Approximate values: calculated results with some random noise added.

We consider Al- or Ga-site Mg at the AlAs-on-GaAs(001) interface (incorporated dose: 1.56x10^14 at/cm2), for which the approximate HSE segregation energy (from the interior of AlAs) is about 0.0 eV.
The approximate HSE prediction for the binding energy (positive if they attract) (between neutral defects) of Cl on O's site next to interstitial H in Cu2O (Pn-3m) is about 1.8 eV.
As for Sb in place of N at the interface of AlN on GaN(0001) (0.71×10¹⁴ per cm²), the segregation energy (from the interior of GaN) with approximate r²SCAN comes out at -0.06 eV.
When Zn migration by the vacancy mechanism in Ru (P63/mmc, hcp, on Ru's site, paired with a vacancy of Ru) is treated with approximate r²SCAN, the activation energy of diffusion is 4.7 eV.
